Machine-learning estimates, not calculations

Within ML-HSE06, the F_O-Fe_i pair in rhombohedral perovskite LaAlO3 is found to have a complex binding energy, F_O(+1) + Fe_i(+2) → F_O–Fe_i(+3) of -0.18 eV.

An extra, interstitial chromium atom beside a C_In substitution in zinc-blende InP was studied in estimated HSE06, where its pair binding energy at total charge +2 equals 0.34 eV.